Estimated by a model fitted to DFT

Compound  Space group  System  Functional  Remark  Result
fluorite CaF2  -  first-neighbour pair formed by Br substituting for F and the Cr_i defect  ML-HSE06  shallow levels aren't counted  +3/+2 level relative to the VBM 1.97 eV
HfO2  Pca21  Be on Hf's site next to Zr on Hf's site  estimated HSE06  shallow levels aren't counted  position of the -1/-2 level above the VBM 1.4 eV
rutile SnO2  -  La on Sn's site next to interstitial N  ML-predicted HSE06  shallow levels aren't counted  (0/-1) level measured from the valence band maximum 2.5 eV
monoclinic ZrO2  -  Ti atom occupying a Zr site beside Ta replacing a Zr atom  ML-predicted HSE06  shallow levels aren't counted  0/-1 level, VBM-referenced 4.75 eV
wurtzite BeO  P63mc  P occupying one Be site adjacent to the B_Be substitutional defect  estimated HSE06  shallow levels aren't counted  ε(+4/+2) − E_V 2.46 eV
diamond  -  complex of S at a C site and a N_i interstitial  estimated HSE06  shallow levels aren't counted  transition level above valence band (+1/0) 3.53 eV
zinc-blende InP  -  F on P's site next to W on In's site  ML-predicted HSE06  shallow levels aren't counted  +3/+2 level relative to the VBM 0.47 eV
alpha-Al2O3  -  Ca replacing an Al atom paired with Si in place of one O atom  ML-estimated HSE06  shallow levels aren't counted  thermodynamic charge transition level (-2/-3) from the valence band 5.54 eV